* Ti3GeN [Cmcm], neutral N vacancy, N-rich: ML-DFT-r2SCAN formation enthalpy 4.67 eV
* Y3Mo2N6 [I4/mmm], neutral missing nitrogen atom (VN), N-rich: ML-DFT-r2SCAN formation enthalpy 1.44 eV